Throughout this document, values are a machine-learned model's estimates of what the named functional would produce, not calculations or measurements. Some random noise has been added.

We consider a dopant-vacancy complex of composition Se3BV in Si (remark: all defects neutral), for which the ML-estimated HSE06 total cluster binding energy is 9.1 eV.
Within ML-estimated r2SCAN+rVV10, the work of adhesion (energy per area to part the interface into relaxed surfaces, leaving the impurity where the energy is lower) for the Y(0001)/YF3(010) (β-YF3 structure) interface with Mn at a coverage of 0.80 ML (remark: this method failed a lab check: a work of adhesion's change between two substrates) comes to about 0.4 J/m2.
The predicted binding energy for the Hf interstitial and the Fe-on-Cu substitution on neighbouring sites in Cu2O (remark: all defects neutral), using ML-estimated HSE06, is 1.4 eV.
The entry for the WGe2/Si(110) interface with W at an interstitial site (remark: an idealized interface) records the ML-estimated r2SCAN segregation energy (best interface site versus semiconductor bulk, negative values favour pile-up) as about -1.7 eV.
Question: For Ta(110) on ZrO2(101) (tetragonal zirconia structure) with 7.3 C atoms per square nanometre trapped beneath the film (remark: this method failed a lab check: a work of adhesion's change between two substrates), what is the relaxed work of adhesion in ML-estimated r2SCAN+rVV10? Answer: 0.7 J/m².
What does ML-estimated HSE06 give for the capture energy (drop in energy on adding one neutral interstitial to the neutral cluster) of the Sc interstitial added to the dopant-decorated vacancy Zn2V in Si (Fd-3m)? 3.3 eV.
As for a complex of the Pt-on-Ti substitution and one Y atom in place of a host Ti atom at nearest-neighbour separation in rutile TiO2, the pair binding energy (neutral charge states, negative if unbound) with ML-estimated HSE06 comes out at 0.5 eV.
According to ML-estimated HSE06, the trap binding energy (last interstitial only, all species neutral, positive if trapped) for the Cl interstitial held at a single Ga2V defect in Si (Fd-3m) equals 4.81 eV.
In the ML-estimated r2SCAN description of Be occupying one Si site at the Si(001) face beneath a layer of La2Ni3 (remark: an idealized interface), the solute segregation energy (energy with the dopant at its preferred interface site less that with it in the semiconductor) is -1.6 eV.
As for the interface between In(101) and cubic perovskite-type SrMoO3(110) containing an amount of Al equivalent to 1/3 ML (remark: this method has passed no lab check, and failed one on pairs that react), the work of separation (relaxed, with the impurity staying on whichever surface gives the lower energy) with ML-estimated r2SCAN+rVV10 comes out at 1.7 J/m².
